Machine-learning estimates, not calculations

According to surrogate HSE06, substitutional C on the Hf sublattice next to substitutional Ta on the Hf sublattice in monoclinic HfO2 has a binding energy (positive if they attract) (C_Hf(-4) + Ta_Hf(0) → C_Hf–Ta_Hf(-4)) of 0.89 eV.